Estimated by a model fitted to DFT

## Nb3Si (100)/Pb (100)
ML-predicted r²SCAN+rVV10 results
work of separation: 2.12 J/m²

## ScPt3 (111)/CoPt (100)
ML-predicted r²SCAN+rVV10 results
work of separation: 3.69 J/m²

## Im-3m Nb(100) on C2/c BiO2(11-1)
ML-predicted r²SCAN+rVV10 results
remark: this method failed a lab check: work of separation
work of separation: 5.33 J/m²

## P-62m Pd2Ge(10-10) on P-3m1 BaMg2Sb2(0001)
ML-predicted r²SCAN+rVV10 results
remark: this method failed a lab check: work of separation
work of separation: 1.57 J/m²